A fitted model's guesses for possibly hypothetical materials (not first-principles results):

ML-r2SCAN+rVV10 predicts that Dy4MgS7 (Amm2, no. 38) (remark: without LO-TO splitting) has a highest-frequency Γ mode without LO–TO splitting of 380 cm-1.